Estimates from a network trained on simulations for real and hypothetical materials

ML-r²SCAN+rVV10 run on BaCu2O2 (001)/TmOI (001) interface (remark: this method failed a lab check) finished: work of separation = 0.3 J m⁻²
ML-r²SCAN+rVV10 run on P63/mmc Sr(10-10) on I41/amd ZrSiO4(110) (remark: this method failed a lab check) finished: work of separation = 1.0 J m⁻²